# Approximate values from a learned model

At the ML-r2SCAN+rVV10 level, Cs4MgAg3Bi2N [P4/nmm, tetragonal] (T = 300 K) shows a Wigner coherence term as a percentage of total κ_L of 12.1.
At the ML-r2SCAN+U level, Ga4Bi4B2O15 [C2/c] (at 300 K) shows a Wigner coherence term as a percentage of total κ_L of 31.6.
According to ML-r²SCAN, Sr3Ga3Ge2SbO14 [P321] (at 300 K) has a Wigner coherence term as a percentage of total κ_L of 26.9.
According to ML-r2SCAN+U, Ba2CrSnO6 [I4/mmm, tetragonal] (T = 300 K) has a Wigner coherence term as a percentage of total κ_L of 6.0.